Surrogate-model predictions

When cubic ScS(100) on top of rhombohedral Y2C(0001) is calculated with ML-r²SCAN+rVV10, the work of separation is 1.4 J/m².

We ran ML-r²SCAN+rVV10 on Cmcm ZrSi(010) on Cmce BaSiN2(010) (remark: this method failed a lab check: work of separation) and found that its work of separation is 0.6 J/m².

We ran ML-r²SCAN+rVV10 on the Al3Sc(111)–Mg-terminated MgB2(0001) interface (remark: this method has passed no lab check, and failed one on pairs that react) and found that its work of separation is 2 J/m².

We ran ML-r²SCAN+rVV10 on monoclinic InTaO4(110) on top of tetragonal HfSiO4(101) and found that its work of separation is 1.4 J/m².

We ran ML-r²SCAN+rVV10 on orthorhombic RuAs2(101) on top of rhombohedral KLaS2(10-14) and found that its work of separation is 0.8 J/m².

When tetragonal Ta5Ge3(101) on top of monoclinic MoO2(100) is calculated with ML-r²SCAN+rVV10, the work of separation is 2.6 J/m².

We ran ML-r²SCAN+rVV10 on cubic TiRe(111) on top of cubic ZrN(100) and found that its work of separation is 3.4 J/m².

When Pmmn Cu3Al(021) on P6/mmm ThIr5(10-10) is calculated with ML-r²SCAN+rVV10, the work of separation is 4.3 J/m².